Task: estimate the ML-r²SCAN+rVV10 with HSE06 band edges result for the Ce (001)–anatase-structured TiO₂ (101) interface.
Answer: electron barrier -0.02 eV

Task: estimate the ML-r²SCAN+rVV10 result for the HfN (100)–single-layer MoS₂ interface.
Answer: unrelaxed work of separation 1.52 J/m²

Q: What does ML-HSE06 with spin-orbit coupling where it matters, over all directions give for the magnesium radium sulfide Mg₂RaS₃ [Cmc2₁, No. 36]?
A: The mean electron mass is 0.35 electron masses.

Task: estimate the ML-r2SCAN result for the cesium uranium oxide Cs₃U₂O₇ [I4/mmm, No. 139].
Answer: mean electron mass 8.2 electron masses

Task: estimate the ML-r²SCAN+rVV10 with HSE06 band edges result for Ni(111) on TiO2-ended BaTiO3(001) (cubic perovskite structure).
Answer: electron barrier 0.14 eV

Q: What does ML-r²SCAN with hybrid band edges give for amorphous Si0.5Mg0.5O1.09N0.27 on 4H-SiC (remark: a learned potential made the glass; this method failed a lab check)?
A: The electron barrier is 1.49 eV.

Task: estimate the ML-r²SCAN+rVV10 result for the Ni (001)–Ti₅Si₃ (10−10) interface (remark: this method failed a lab check).
Answer: work of separation 4.78 J/m²

Task: estimate the ML-r2SCAN result for the lithium tantalum osmium silicide LiTaOsSi [F-43m, No. 216].
Answer: estimated band gap 0.83 eV

Task: estimate the ML-r2SCAN result for LaCo₅Zn₇ intermetallic [P3₂21, No. 154].
Answer: shear modulus 44.6 GPa

Task: estimate the ML-r2SCAN result for the potassium scandium bismuth fluoride K₂ScBiF₆ [Fm-3m, No. 225].
Answer: shear modulus 17.8 GPa

Task: estimate the ML-HSE06 result for the O vacancy (V_O) in bismuth oxyfluoride (BiOF) [P2₁/c, No. 14] (remark: further charges may be stable).
Answer: transition level above valence band (+1/0) 2.75 eV

Q: What does ML-r2SCAN give for La₄Rh₃ intermetallic [C2/m, No. 12]?
A: The energy of formation is -0.71 eV per atom.

Task: estimate the ML-DD-r²SCANH with spin-orbit coupling result for FLaO₄Se [C2/m, No. 12].
Answer: estimated band gap 8.96 eV

Q: What does ML-r²SCAN+rVV10 with HSE06 band edges give for I-42m Zr₃GeO₈ (103) on top of Fd-3m Ge (100)?
A: The valence offset (film less substrate) is -3.85 eV.

Task: estimate the ML-r²SCAN with HSE06 band edges result for AlSb (001) covered by TiNi (remark: this method failed a lab check).
Answer: electron barrier 0.90 eV

Task: estimate the ML-r²SCAN+rVV10 result for C9H9As3O2S2 [P-1].
Answer: energy of formation -0.13 eV per atom

Q: What does ML-r2SCAN give for a (2 2 -1)-oriented Br₂₄CdCs₁₆I₈Mg₇ surface [Cm, No. 8]?
A: The surface energy is 0.13 J/m².

Task: estimate the ML-r²SCAN with HSE06 band edges result for interstitial Li in Ag2Al2SeS3 [C2] (in the growth that favours it most) (remark: further charges may be stable).
Answer: formation energy with Fermi level in mid gap 0.95 eV

Q: What does ML-r²SCAN with HSE06 band edges give for 3C-SiC (110) covered by ScB₂ (remark: this method failed a lab check)?
A: The electron barrier is 0.65 eV.

Task: estimate the ML-HSE06 + SOC result for the interface of AlP₁₋ₓSbₓ (x = 0.625) with GaSb, pseudomorphic on ZnTe(001) (remark: this method failed a lab check).
Answer: electron barrier from the first layer into the second 0.08 eV

Q: What does ML-r2SCAN give for La2MnS4 [Fd-3m] (at 300 K)?
A: The isotopically pure lattice thermal conductivity is 3.9 W/(m K).

Q: What does ML-r²SCAN with HSE06 band edges give for O-terminated diamond (110) covered by MgPd (remark: this method failed a lab check)?
A: The electron barrier is 3.58 eV.

Task: estimate the ML-r2SCAN result for amorphous Si69Mg31 oxynitride with 21% N (remark: a learned potential made the glass).
Answer: estimated gap with tail states 3.58 eV

Task: estimate the ML-RPBE result for the (110) surface of Rh2PtGa [Fm-3m].
Answer: adsorption energy of OOH by RPBE 3.60 eV